Predictions of a model fitted to DFT for possibly hypothetical materials (not first-principles results):

ML-r²SCAN+rVV10 run on Sn(100) on ZrO2(001) (baddeleyite structure) (remark: this method failed a lab check) finished: work of separation = 0.62 J/m²